Estimates for ideal, clean interfaces

When Pd (111) on top of Ru-terminated RuSi (111) is calculated with ML-predicted r2SCAN+rVV10 (remark: this method has passed no lab check, and failed one on pairs that react), the work of separation W_sep is 3.61 J m-2. We ran ML-predicted r2SCAN+rVV10 on the cubic HfN (100)/cubic YP (100) interface and found that its work of separation W_sep is 1.31 J m-2. When Fm-3m TaN(100) on Pm-3m YbIn(100) is calculated with ML-predicted r2SCAN+rVV10, the work of separation W_sep is 1.65 J m-2. When the cubic HfN (100)/orthorhombic Y4C5 (110) interface is calculated with ML-predicted r2SCAN+rVV10, the work of separation W_sep is 1.98 J m-2. We ran ML-predicted r2SCAN+rVV10 on Pm-3n V3Si(110) on Fm-3m SrO(100) (remark: this method failed a lab check: work of separation) and found that its work of separation W_sep is 1.51 J m-2. We ran ML-predicted r2SCAN+rVV10 on the hexagonal TlInS2 (0001)/tetragonal MnF2 (100) interface and found that its work of separation W_sep is 0.24 J m-2. When the tetragonal Ni2B (211)/rhombohedral RbDyO2 (10-14) interface is calculated with ML-predicted r2SCAN+rVV10 (remark: this method failed a lab check: work of separation), the work of separation W_sep is 1.25 J m-2. We ran ML-predicted r2SCAN+rVV10 on Ce(111) on Mg-ended KMgF3(001) (cubic perovskite structure) (remark: this method failed a lab check: a work of adhesion's change between two substrates) and found that its work of separation W_sep is 0.74 J m-2. We ran ML-predicted r2SCAN+rVV10 on I41/amd YSi2(101) on R-3m Ti5Al2C3(0001) and found that its work of separation W_sep is 3.56 J m-2. We ran ML-predicted r2SCAN+rVV10 on the cubic BaNbO3 (100)/cubic GaAs (110) interface (remark: this method failed a lab check: work of separation) and found that its work of separation W_sep is 0.88 J m-2. We ran ML-predicted r2SCAN+rVV10 on the B2 NdZn (111)/bct In (001) interface and found that its work of separation W_sep is 2.02 J m-2. When the 3C-Ag (100)/t-HfO2 (100) interface is calculated with ML-predicted r2SCAN+rVV10 (remark: this method failed a lab check: work of separation), the work of separation W_sep is 0.88 J m-2.